Machine-learning estimates, not calculations

Q: What does ML-HSE06 give for the Se_N-N_i pair in wurtzite AlN (remark: shallow levels aren't counted)?
A: The transition level above valence band (+2/0) is 1.75 eV.

Q: What does ML-predicted HSE06 give for an extra, interstitial Li atom paired with interstitial Li in wurtzite GaN?
A: The complex binding energy with E_F at mid-gap is -0.29 eV.